Machine-learning estimates, not calculations

Compound, Space group, Case, Functional, Result
monoclinic ZrO2, -, nearest-neighbor pair of S replacing an O atom and In in place of one Zr atom, ML-estimated HSE06, complex binding energy for total charge +7 1.25 eV
wurtzite GaN, -, nearest-neighbor pair of substitutional Zn on the Ga sublattice and substitutional Re on the Ga sublattice, ML-HSE06, E_B (neutral) 2.85 eV
β-Ga2O3, -, O vacancy and an extra Ga atom between lattice sites side by side, ML-estimated HSE06, pair binding energy at total charge +5 -1.46 eV
cuprite Cu2O, -, complex of Hf replacing a Cu atom and substitutional Nb on the Cu sublattice, ML-predicted HSE06, binding energy (positive if they attract) (Hf_Cu(+1) + Nb_Cu(0) → Hf_Cu–Nb_Cu(+1)) 0.57 eV
4H-SiC, P63mc, complex of a C interstitial and interstitial Mn, estimated HSE06, binding energy of the +3 complex 0.9 eV
β-Si3N4, P63/m, Al on Si's site next to Li on Si's site, surrogate HSE06, binding energy (positive if they attract) (Fermi level at the conduction band's bottom) -1.86 eV
orthorhombic Si2N2O, -, extra F atom between lattice sites and Cd occupying one Si site on neighbouring sites, surrogate HSE06, binding energy at E_F = the valence band's top 0.77 eV
monoclinic HfO2, -, Sr on the Hf sublattice and one Be atom in an interstitial position side by side, ML-HSE06, pair binding energy for a Fermi level at mid-gap 1.34 eV
germanium, -, nearest-neighbour configuration of a single Zn atom replacing Ge and a single P atom replacing Ge, ML-estimated HSE06, binding energy for E_F pinned at the valence band's top 0.9 eV
α-quartz SiO2, -, complex of the F_i defect and I at a site normally held by O at nearest-neighbour separation, ML-estimated HSE06, charge-conserving binding energy for I_O(+1) + F_i(+1) → I_O–F_i(+2) 1.94 eV
c-In2O3, -, Mg in place of one In atom next to a P_In substitution, ML-predicted HSE06, charge-neutral pair binding energy 2.73 eV
h-BN, -, Ag_B-Cu_B complex, estimated HSE06, association energy for Ag_B(-2) + Cu_B(-2) → Ag_B–Cu_B(-4) -1.71 eV
zinc-blende GaAs, -, Cu_Ga-Co_i complex, ML-estimated HSE06, binding energy (positive if they attract) (Cu_Ga(-2) + Co_i(+1) → Cu_Ga–Co_i(-1)) 0.89 eV
alpha-Al2O3, R-3c, Ti occupying one Al site and one Na atom in place of a host Al atom on neighbouring sites, ML-estimated HSE06, "energy lowering upon pairing, Na_Al(0) + Ti_Al(+1) → Na_Al–Ti_Al(+1) 0.57 eV"
2H-MoS2, -, one Ca atom in place of a host Mo atom immediately neighbouring the N-on-S substitution, ML-HSE06, binding energy (positive if they attract) (Ca_Mo(-1) + N_S(0) → Ca_Mo–N_S(-1)) 0.86 eV
MgO, Fm-3m, Cl at a site normally held by O in the first coordination shell of the C_O substitutional defect, ML-estimated HSE06, binding energy (positive if they attract) (between neutral defects) 3.76 eV
"hafnon, HfSiO4", -, nearest-neighbor pair of a Fe atom at an interstitial site and a Zn atom occupying a Si site, ML-predicted HSE06, association energy for Zn_Si(-1) + Fe_i(+2) → Zn_Si–Fe_i(+1) 3.22 eV
zinc-blende InP, -, interstitial F beside a F_i interstitial, ML-estimated HSE06, binding energy when E_F lies at the valence band's top 0.47 eV
argutite (GeO2), -, C_O-Cl_O complex, ML-estimated HSE06, binding energy (positive if they attract) (C_O(+6) + Cl_O(+1) → C_O–Cl_O(+7)) -1.65 eV
Si-I, -, defect pair of a zinc substitutional and the vanadium interstitial, surrogate HSE, Eb (> 0 is attractive) for Zn_Si′ + vanadium_i^• ⇌ (Zn_Si-vanadium_i)^× 1.96 eV
wurtzite AlN, -, one Ni atom in an interstitial position in the first coordination shell of a single N interstitial, surrogate HSE06, "energy lowering upon pairing, N_i(0) + Ni_i(0) → N_i–Ni_i(0) 1.47 eV"
anatase TiO2, -, substitutional Mo on the Ti site adjacent to the Ni_i defect, ML-HSE06, fixed-charge binding energy for Mo_Ti(+2) + Ni_i(+1) → Mo_Ti–Ni_i(+3) -0.23 eV
InGaZnO4, P2/m, "Ca substituting for Zn adjacent to the Zn_Ga substitutional defect, an ordered alloy", ML-estimated HSE06, E_B (neutral) 0.09 eV
bixbyite Sc2O3, -, N atom occupying an O site next to a Sr_Sc substitution, estimated HSE06, binding energy when E_F lies at the conduction band's bottom -0.49 eV